compound; symmetry; theory; predicted VBM–CBM gap [eV]
Sc2HfCo; No. 63; ML-r2SCAN meta-GGA; 0.00
Rb6ZnSn2; No. 12; ML-r2SCAN meta-GGA; 0.24